Crystal	Method	Remark	p-type Schottky barrier [eV]
ErAs on GaN(0001)	ML-r2SCAN with HSE06 band edges	this method failed a lab check; 4f levels left out	2.5
Zr₂Ga/Si(110) Schottky junction, with Pt segregated at the interface	ML-r2SCAN with HSE06 band edges	this method failed a lab check	0.6
YB12 on GaN(0001)	ML-r2SCAN with HSE06 band edges	this method failed a lab check	2.2
Zr5Pb3 on diamond(001)	ML-r2SCAN with HSE06 band edges	this method failed a lab check	1.4
Ca₂In/AlGaAs₂(001) Schottky junction	ML-r2SCAN with HSE06 band edges	this method failed a lab check	1.2
Ca5Si3 on β-Ga2O3(-201)	ML-r2SCAN with HSE06 band edges	this method failed a lab check	4.5
AuGa on CdSe(10-10)	ML-r2SCAN with HSE06 band edges	this method failed a lab check	1.4
Lu₅Si₃/InAs(100) Schottky junction	ML-r2SCAN with HSE06 band edges	this method failed a lab check	0.8
YTe on Ga2AsP(001)	ML-r2SCAN with HSE06 band edges	this method failed a lab check	0.9
TiRh3 on GaSb(001)	ML-r2SCAN with HSE06 band edges	this method failed a lab check	0.1
YSn3 on AlGaAs2(001)	ML-r2SCAN with HSE06 band edges	this method failed a lab check	1.1
YSn₃/GaN(0001) Schottky junction	ML-r2SCAN with HSE06 band edges	this method failed a lab check	2.3
Ti₃Sb/β-Ga₂O₃(001) Schottky junction	ML-r2SCAN with HSE06 band edges	this method failed a lab check	4.4
Nb3Rh on Ga2AsSb(110)	ML-r2SCAN with HSE06 band edges	this method failed a lab check	0.3
VRh on Si(001), with segregated P	ML-r2SCAN with HSE06 band edges	this method failed a lab check	0.6
Ti3Pd5 on AlN(0001)	ML-r2SCAN with HSE06 band edges	this method failed a lab check	2.8
NbN/Ga₂AsSb(110) Schottky junction	ML-r2SCAN with HSE06 band edges	this method failed a lab check	0.2
HfZn₂/Ge(110) Schottky junction	ML-r2SCAN with HSE06 band edges	this method failed a lab check	0.2
Lu/ZnO(000-1) Schottky junction	ML-r2SCAN with HSE06 band edges	this method failed a lab check	2.7
VPt2 on Ga2AsP(110)	ML-r2SCAN with HSE06 band edges	this method failed a lab check	0.8
TiB on α-Ga2O3(11-20)	ML-r2SCAN with HSE06 band edges	this method failed a lab check	4.4
Be₅Au/O-terminated diamond(110) Schottky junction	ML-r2SCAN with HSE06 band edges	this method failed a lab check	2.4
ZrNi2Si2 on AlGaSb2(110)	ML-r2SCAN with HSE06 band edges	this method failed a lab check	0.4
ScSn2 on c-BN(110)	ML-r2SCAN with HSE06 band edges	this method failed a lab check	3.3